# ML estimates for materials that may not exist

| Crystal | Symmetry | Theory | Largest gap in the vibrational density of states (VDOS) [cm^-1] |
|---|---|---|---|
| TaNb2Sb | Ama2 | ML-DFT (r2SCAN) | 0 |
| MgSi2 | P4332 | ML-DFT (r2SCAN) | 13 |
| Ba4LuMn2O12 | R-3m | ML-DFT (r2SCAN) | 79 |
| BeFe2O4 | Fd-3m | ML-DFT (r2SCAN) | 41 |
| MnC12O4Br8Se2Cl2 | P-1 | ML-r2SCAN+rVV10 | 419 |
| Sr3Te2Se | I212121 | ML-r2SCAN+rVV10 | 0 |
| FeMnF6 | R-3 | ML-r2SCAN+U | 34 |
| MnTbVF6 | C2 | ML-r2SCAN+U | 15 |